# Output of a DFT surrogate for known or invented materials (not calculations)

We ran ML-r²SCAN+rVV10 with HSE06 band edges on P63/mmc Er(10-11) on Fm-3m CdF2(111) (remark: this method failed a lab check; 4f levels left out) and found that its E_c − E_F at the interface is 0.08 eV.
When Hg3ZrS2F6 in P21/c is calculated with ML-r²SCAN+rVV10 (remark: without LO-TO splitting), the top zone-centre optical mode is 572 cm^-1.
We ran ML-DFT-r2SCAN on Lu and Ti on each other's sites in Lu2Ti2O7 in P21 (charge: 0) and found that its E_f (close antisite pair) is 1.72 eV.
When FrNaH4 in Cmcm is calculated with ML-DFT-r2SCAN, the estimated electronic band gap is 3.19 eV.
When Ni24OsSi7 in Pm-3m is calculated with ML-DFT-r2SCAN, the modulus of elasticity in shear is 112 GPa.
We ran ML-r²SCAN+rVV10 on Sm2PoInSe in R-3m and found that its bulk modulus B is 54 GPa.
When PaPuO6 in I4/m (T = 300 K) is calculated with ML-DFT-r2SCAN, the isotope-pure lattice thermal conductivity (LTC) is 6.0 W/(m K).
When Si replacing N in C9H5N3 in P2_1/c is calculated with ML-DFT-HSE06 (remark: further charges may be stable), the (+/0) donor level above the valence band is 0.75 eV.
When Ge in dilute solid solution in face-centered cubic Pd is calculated with ML-DFT-r2SCAN, the enthalpy of solution from the pure element is -1.45 eV.
When a crystalline TaW gate electrode on amorphous ZrO2 is calculated with ML-DFT-r2SCAN (remark: a learned potential made the glass; this method failed a lab check), the effective gate work function φ_m,eff is 3.79 eV.
When a neutral Cl vacancy in Sr2CdPd3Cl12 in Pma2 (Cl-rich) is calculated with ML-DFT-r2SCAN, the defect formation enthalpy ΔH_f is 1.85 eV.
When Al16BiPt15 in I-43m is calculated with ML-r²SCAN+rVV10, quasi-harmonic to first order, the direction-averaged linear expansion coefficient α_L(300 K) computed with the r2SCAN functional is 8.1 ppm/K.
We ran ML-HSE06 + spin-orbit coupling on In0.375Al0.3125Ga0.3125As/In0.25Ga0.75As on GaAs(001) (remark: this method failed a lab check) and found that its valence band discontinuity ΔE_v (positive if higher in In0.375Al0.3125Ga0.3125As) is -0.13 eV.
We ran ML-DFT-r2SCAN on a dilute Cu solute in Sn in I41/amd and found that its enthalpy of solution from the pure element is 0.75 eV.
We ran ML-RPBE on the (100) surface of SrCo4Sb2 in I4/mcm and found that its hydrogen adsorption energy calculated with the RPBE functional is -0.25 eV.
We ran ML-r²SCAN with HSE06 band edges on a Cs vacancy in CsSiN3 in P2_1/c (at the chemical potential limit most favorable to the defect) (remark: further charges may be stable) and found that its formation energy with the Fermi level at midgap is 0.63 eV.
We ran ML-DFT-r2SCAN on V2Ga5/Si (001) and found that its interface energy E_int is 1.13 J/m2.
We ran ML-DFT-HSE06 on Si replacing Al in Ga3AlP4 in P-43m (remark: further charges may be stable) and found that its (+/0) donor level above the valence band is 2.26 eV.
When amorphous Si85Hf15 is calculated with ML-DFT-r2SCAN (remark: a learned potential made the glass), the formation energy is 0.11 eV/atom.
When MgAs2 in Pna2_1 is calculated with ML-DFT-r2SCAN, the estimated electronic band gap is 1.42 eV.
We ran ML-DFT (LDA) on the MoIr (11-20) surface in P6_3/m and found that its vacuum work function is 4.78 eV.
We ran ML-DFT-r2SCAN on the SrMgO2 (2 1 0) surface in Pnma and found that its specific surface energy is 1.08 J/m2.
When Zn4In2As3I5 in Amm2 is calculated with ML-HSE06 with spin-orbit coupling where it matters, averaged at 300 K, the average hole effective mass (HSE06) is 0.42 m0.
We ran ML-r²SCAN+rVV10 on an AgSbF6 (100)/ZrS3 (001) stack (remark: this method failed a lab check) and found that its work of separation (WoS) is 0.26 J/m2.